Surrogate-model predictions

Nb4AlC3 (0001)/ZrNi3 (10-10) | ML-estimated r2SCAN+rVV10 | W_sep: 4.88 J/m²
CaF2 (110)/NaInSe2 (01-12) | ML-estimated r2SCAN+rVV10 | W_sep: 0.25 J/m²
PrHg (110)/KPrO2 (10-14) | ML-estimated r2SCAN+rVV10 (remark: this method failed a lab check: work of separation) | W_sep: 0.71 J/m²
Ibam V6Si5(011) on I4/mcm W2B(101) | ML-estimated r2SCAN+rVV10 | W_sep: 4.72 J/m²
Ag (111)/LaS (100) | ML-estimated r2SCAN+rVV10 | W_sep: 1.29 J/m²
GdSb (100)/Cu2HgGeS4 (001) | ML-estimated r2SCAN+rVV10 (remark: this method failed a lab check: work of separation) | W_sep: 1.02 J/m²
Al3Sc (111) bonded to CrB-structured YSi (010) | ML-estimated r2SCAN+rVV10 (remark: this method has passed no lab check, and failed one on pairs that react) | W_sep: 1.81 J/m²
VRh3 (110)/TiH2 (112) | ML-estimated r2SCAN+rVV10 | W_sep: 3.39 J/m²